These calculated values have been blurred a little, so none is exact

approximate hybrid DFT (HSE06) run on α-quartz SiO2, Sn atom occupying a Si lattice site next to the Si vacancy (remark: Sn_Si–v_Si(-2) can rearrange into a lower defect; Sn_Si–v_Si(-2) may not be converged; Sn_Si–v_Si(-4) may not be converged; Sn_Si–v_Si can rearrange into a lower defect) finished: (-2/-4) transition level above the valence band = 5.43 eV
approximate hybrid DFT (HSE06) run on 3C-SiC (F-43m), O on C's site next to P on Si's site finished: pairing energy for Fermi level at the valence band maximum (isolated defects minus complex) = -1.56 eV
approximate hybrid DFT (HSE06) run on m-HfO2, Nb atom occupying a Hf lattice site next to a Sr atom occupying a Hf lattice site finished: (-1/-2) double acceptor level above the valence band = 4.85 eV